Values estimated by a neural network.

Task: estimate the ML-DFT-r2SCAN result for Al3C2N (P63/mmc).
Answer: mean lattice thermal conductivity with one isotope of each element at 300 K by the Boltzmann equation in r2SCAN 24 W/(m K)